These calculated values have been blurred a little, so none is exact

[approximate HSE06 hybrid DFT] HfO2 (#29), Si-for-Hf substitution adjacent to a Zr-for-Hf substitution: complex binding energy for Si_{Hf}^+1 + Zr_{Hf}^0 → (Si_{Hf}-Zr_{Hf})^+1 (positive if bound) = 0.29 eV